Calculated results with some random noise added

When a nearest-neighbor pair of a nitrogen atom occupying a silicon site and a carbon atom occupying a silicon site in diamond cubic Si (Fd-3m) is calculated with approximate HSE06, the binding energy of the neutral pair is 0.31 eV.

When Y substituting for Hf beside La in place of one Hf atom in polar orthorhombic HfO2 is calculated with approximate HSE06 (remark: the host may rearrange around La_Hf–Y_Hf(+1); the host may rearrange around La_Hf(+1)), the binding energy (attraction positive) for La_Hf(+1) + Y_Hf(0) → La_Hf–Y_Hf(+1) is 0.65 eV.